Surrogate-model predictions for real and hypothetical materials.

tetragonal SrCuAu<sub>2</sub>Zn (I-4m2) by ML-DFT-r2SCAN → N(E<sub>F</sub>) with SOC 0.370 per eV per atom